Predictions of a model fitted to DFT for known or invented materials:

[ML-r2SCAN+rVV10] gallium fluoride Ga2F3 (space group P21/c, no. 14): magnetic moment per atom = 0.000 μB per atom
[ML-r2SCAN+rVV10] BaIF (barium fluoroiodide) (space group P4/nmm, no. 129): stiffness coefficient c11 = 64 GPa